a cubic ScPd3(100)/trigonal BaMg2As2(10-11) stack was studied in ML-r2SCAN+rVV10 (remark: this method failed a lab check), where its work of separation equals 1.68 J/m².
a hexagonal WN(10-10)/tetragonal AlInP2(100) [zincblende (110)] stack was studied in ML-r2SCAN+rVV10 (remark: this method failed a lab check), where its work of separation equals 0.78 J/m².
Within ML-r2SCAN+rVV10, Pm-3m ScPt3(100) on Pnnm CuSe2(010) (remark: this method failed a lab check) is found to have a work of separation of 2.44 J/m².
a bcc Cr(110)/orthorhombic AlO2H(100) stack was studied in ML-r2SCAN+rVV10 (remark: this method failed a lab check), where its work of separation equals 0.95 J/m².